Compound  Symmetry  Method  R at λ = 633 nm [%]
InAg<sub>5</sub>Cu<sub>7</sub>  Imm2, no. 44  ML-r2SCAN  79.6
CuTa<sub>2</sub>B<sub>6</sub>  P6/mmm, no. 191  ML-r2SCAN  56.7
PtAl<sub>2</sub> (platinum dialuminide)  C2/m, no. 12  ML-r2SCAN  52.4
Y2Zn3Si  Pmm2  ML-r2SCAN  52.1